Estimates from a network trained on simulations for materials that may not exist (not first-principles results):

According to ML-r2SCAN, rhombohedral NaY₂RuIrH₁₂ (space group No. 160) has a max. longitudinal piezo coefficient d of 4.6 pC/N.